Approximate values from a learned model.

Q: What does ML-r2SCAN+rVV10 with HSE06 band edges give for CoAl(110) on SnO(001) (litharge structure)?
A: The ΦBn is -0.23 eV.

Q: What does ML-r2SCAN+rVV10 give for the (001) surface of Zn5SeTe4 in I-4m2?
A: The specific surface energy is 0.55 J m-2.

Q: What does ML-RPBE give for the (0001) face of Mn₃Co intermetallic in P6₃/mmc?
A: The DFT (RPBE) adsorption energy for S* is -2.09 eV.

Task: estimate the ML-r²SCAN result for the (0001) surface of Hf3GaSi3N9 in P63/mmc (from the bulk band edges).
Answer: ionization potential 5.70 eV